Formula; Space group; Case; Method; Defect formation enthalpy ΔH_f [eV]
Rh2VPd; I4/mmm, #139; neutral point defect Va_V, V-rich; ML-DFT (r2SCAN); 2.82
Y4Ti4SiN6; Cc, #9; neutral point defect Vac_N, N-rich; ML-DFT (r2SCAN); 4.05
Gd6MoO12; R-3, #148; neutral point defect Vac_O, O-rich; ML-DFT (r2SCAN); 4.57
KBaCaYSe4; P2/m, #10; neutral point defect Vac_Se, Se-rich; ML-r²SCAN+rVV10; 4.95
Sc8Y7C6; I-4, #82; neutral point defect Vac_C, C-rich; ML-DFT (r2SCAN); 1.84
SrCaAgF5; P2_1/c, #14; neutral point defect Vac_Ag, Ag-rich; ML-DFT (r2SCAN); 0.93
Sr3Si3RuPt3Rh; P2_13, #198; neutral point defect Vac_Pt, Pt-rich; ML-DFT (r2SCAN); 2.65
LaScZnGa; F-43m, #216; neutral point defect Vac_Sc, Sc-rich; ML-DFT (r2SCAN); 1.26
Ag2ZnSiS2Se2; C2, #5; neutral point defect Vac_Ag, Ag-rich; ML-DFT (r2SCAN); 0.54
CaLa5C6; C2/m, #12; neutral point defect Vac_La, La-rich; ML-DFT (r2SCAN); 2.73
Mg5O6; P2_1/c, #14; neutral point defect Vac_O, O-rich; ML-r²SCAN+rVV10; 1.91
YBi2Pd2O4Se2; I4/mmm; neutral Se vacancy, Se-rich; ML-r²SCAN+rVV10; 1.91
In3LuAs4; P-43m, #215; neutral point defect Vac_In, In-rich; ML-r²SCAN+rVV10; 3.84
Mo3O8; Cmmm, #65; neutral point defect Vac_O, O-rich; ML-DFT (r2SCAN); 3.43
Na6Ho3NbN7; Pmc2_1, #26; neutral point defect Vac_N, N-rich; ML-DFT (r2SCAN); -0.10
IrCuZn6; P4/mmm, #123; neutral point defect Vac_Ir, Ir-rich; ML-DFT (r2SCAN); 1.28
Tm15Co20Rh13; F-43m; neutral Rh vacancy, Rh-rich; ML-DFT (r2SCAN); 0.73
ordered Rb1.5Na0.5Ag2GeS4; Fddd, #70; neutral point defect Vac_Ag, Ag-rich; ML-DFT (r2SCAN); 1.04
Rb2AgVSe4; Fddd, #70; neutral point defect Va_Ag, Ag-rich; ML-r²SCAN+rVV10; 1.20
V4B11; P6/mmm, #191; neutral point defect Va_B, B-rich; ML-DFT (r2SCAN); 0.37
KLuCr2O8; P-3m1; neutral O vacancy, O-rich; ML-r²SCAN+rVV10; 3.89
BiRu2O5; P21; neutral Ru vacancy, Ru-rich; ML-DFT (r2SCAN); 1.60
Ba4Zn; I4/mmm; neutral Ba vacancy, Ba-rich; ML-DFT (r2SCAN); 1.01
Hf5SiN3; P3m1, #156; neutral point defect Vac_Si, Si-rich; ML-DFT (r2SCAN); 1.58
Sr4Ir6O19; I23, #197; neutral point defect Vac_Sr, Sr-rich; ML-DFT (r2SCAN); 8.42
CuInS2; I-42d, #122; neutral point defect Vac_In, In-rich; ML-DFT (r2SCAN); 3.19
Ag3BiTe3; P-31m, #162; neutral point defect Vac_Ag, Ag-rich; ML-r²SCAN+rVV10; 0.14
ScGe; Fm-3m; neutral Ge vacancy, Ge-rich; ML-r²SCAN+rVV10; 1.06
TlScTi7O16; P1, #1; neutral point defect Vac_Ti, Ti-rich; ML-DFT (r2SCAN); 11.61
ScGe3N5; P21/m; neutral Sc vacancy, Sc-rich; ML-DFT (r2SCAN); 10.12
GeIr2O5; P-1, #2; neutral point defect Vac_O, O-rich; ML-DFT (r2SCAN); 3.02
Li15Zr15Si16N3; R-3m, #166; neutral point defect Vac_Si, Si-rich; ML-DFT (r2SCAN); 2.31